# Machine-learning estimates for materials that may not exist

Ca2Cu2TaO5 (C2/m)
functional: ML-PBE0
electronic permittivity: 4.51